Estimates from a network trained on simulations for known or invented materials (not simulated directly)

Calculations on RaBiPtO₆ (P312, no. 149) with ML-r²SCANh yield a high-frequency dielectric constant of 5.65.

With ML-HSE06, we obtain for TlScS2 (R-3m) a high-frequency dielectric constant of 7.46.

With ML-r2SCAN, we obtain for Y₂O₂S (I4/mmm, no. 139) an electronic contribution to the dielectric constant from r2SCAN of 5.01.

With ML-r²SCAN+U and HSE06, we obtain for Gd₆Zn₂CdNi₃O₁₅ (R3m, no. 160) a high-frequency dielectric constant of 4.11.

With ML-HSE06, on the structure from r²SCAN+U, we obtain for Mg₄VO₅ (C2/m, no. 12) a high-frequency dielectric constant of 3.33.

With ML-HSE06, on the structure from r²SCAN+U, we obtain for WMo(BO₃)₂ (R3̄, no. 148) a high-frequency dielectric constant of 4.29.

With ML-r2SCAN, we obtain for CsGd₂BeInHg₃S₈ (R3̄m, no. 166) an electronic contribution to the dielectric constant from r2SCAN of 5.72.

Calculations on Na₂Ca₇Mg₁₅Te₂₁Se₂ (P1̄, no. 2) with ML-r²SCAN+rVV10 and PBEsol+U yield a high-frequency dielectric constant of 6.01.